TiBi [P6_3/mmc, #194]; ML-r²SCAN+rVV10, quasi-harmonic to first order; mean linear thermal expansion coefficient at room temperature from r2SCAN 9.8 10⁻⁶/K
ZnTaMn3Ru [P2_13, #198]; ML-r²SCAN, quasi-harmonic to first order; mean linear thermal expansion coefficient at room temperature from r2SCAN 10.6 10⁻⁶/K